Task: estimate the ML-r²SCAN+rVV10 result for Ag2Bi2Al2O3Cl8 (P-62c).
Answer: vibrational contribution to the free energy at 298 K -19 meV per atom

Q: What does ML-DFT (r2SCAN) give for Cd(HSO4)2 (P21/c) (at 300 K)?
A: The lattice thermal conductivity at a crystallite size of 100 nm is 0.98 W/m·K.

Q: What does ML-DFT (r2SCAN) give for rhombohedral W3TaZn4N8 (R-3m)?
A: The Drude plasma energy (maximum over directions) is 4.40 eV.

Q: What does ML-r²SCAN+SOC give for monoclinic Al3CdCsO6 (C2/c)?
A: The conduction-electron spin splitting is 0.0 meV.

Task: estimate the ML-r²SCAN+U result for monoclinic NbCrCa2O6 (P21/c) (at 300 K).
Answer: frequency below which phonons contribute 50% of κ_L 86.0 1/cm

Q: What does ML-DFT (r2SCAN) give for tetragonal Sn2Pd5Ta (I4/mmm)?
A: The interband ε_2 at 2 eV is 28.8.

Task: estimate the ML-r²SCAN+rVV10 result for triclinic Ca2Ba2Sb2O (P-1) (at 300 K).
Answer: phonon thermal diffusivity 1.87 mm²/s

Task: estimate the ML-DFT (r2SCAN) result for monoclinic Pt2MnTe3 (C2/m).
Answer: cohesive energy including spin-orbit coupling 3.64 eV/atom